Estimates, from a fitted model

For each compound: ML-estimated Debye temperature [K]; ML-estimated atomic volume Ω [Å³]; ML-estimated shear modulus [GPa]; ML-estimated hardness H [GPa]
SmNiAs2 (samarium nickel arsenide): 293, 18.7, 48.4, 4.34
Sr0.9955Pr0.003Ti0.19Zr0.81O3: 538, 13.4, 93, 9.6
MoGaCo2 intermetallic: 369, 12.7, 80, 7.8
BaInSi3 (barium indium silicide): 316, 23, 35.2, 4.67
Cu4O4Y (P42/nmc): 326, 12.4, 30.4, 4.03
WBi2 intermetallic: 163, 25, 29.2, 1.95
NdRb3Ru4O12 (neodymium rubidium ruthenium oxide): 392, 13.6, 52, 7.9
Ca2PrRe3Ge5B6: 395, 14.7, 87, 11.7
AsOTbV (P4/nmm): 316, 15.9, 54, 5.9
Fe0.96Cr0.04SSi2: 589, 14.2, 84, 7.0
HgBa2Ni0.1Cu0.9O4.07: 244, 18.0, 27.6, 3.55
ReGa2: 373, 16.0, 93, 7.2
Co2Ge4S: 366, 15.4, 62, 5.8
AlAs7 (aluminum arsenide): 270, 23, 26.6, 3.51
As3GaGe2: 278, 23, 31.3, 3.53
Y2LaNi2C (yttrium lanthanum nickel carbide): 261, 20, 32.4, 4.45